Neural-network predictions for materials that may not exist

When triclinic C₁₄H₁₂O₄ (P-1) is calculated with ML-HSE06, the predicted band gap is 3.6 eV.
We ran ML-r²SCAN on tetragonal MgRh₄Th₃ (P4/mmm) and found that its predicted band gap is 0.0 eV.
We ran ML-HSE06 on a Nb-on-Sn substitution in tetragonal PtRuSn₂Ta₂ (I-42d) (remark: further charges may be stable) and found that its transition level above valence band (+1/0) is 1.0 eV.
When trigonal O₈Rb₃Ta₂Y (P-3m1) is calculated with ML-r²SCAN, the shear modulus is 24 GPa.
When orthorhombic AgCl₆NiY (I222) is calculated with ML-r²SCAN, the bulk modulus is 24 GPa.
We ran ML-r2SCAN+rVV10 on monolayer PtTe2 on HfN(100) and found that its unrelaxed work of separation is 1.6 J/m².
When a (001)-oriented surface of triclinic C₁₂H₁₃NO₄ (P-1) is calculated with ML-r²SCAN, the adsorption energy of O by r2SCAN is 2.3 eV.
We ran ML-r2SCAN+rVV10, quasi-harmonic to first order on Ti3Se4 (I-43d) and found that its mean linear thermal expansion at 300 K by r2SCAN is 13 10⁻⁶/K.
When orthorhombic Ga₃Sn (Cmcm) is calculated with ML-r²SCAN, the resistivity at 300 K is 12 μΩ cm.
We ran ML-r2SCAN with HSE06 band edges on the InAlP₂(110)–AuGa interface (remark: this method failed a lab check) and found that its electron barrier is 1.3 eV.
When orthorhombic As₄Ba₃Be₂O₁₇Si₃ (Pbca) is calculated with ML-r²SCAN, the predicted band gap is 4.7 eV.
We ran ML-r2SCAN+rVV10 with HSE06 band edges on a CaIn₂P₂(0001)/Ge(100) heterostructure, fit 4 and found that its valence offset (film less substrate) is -0.1 eV.